ML-estimated band gap of CsPbI$_{2.5}$Br$_{0.5}$ at 300 K: 2.4 eV

ML-estimated band gap of KCs1.95Rb0.05BiS3 at 300 K: 2.6 eV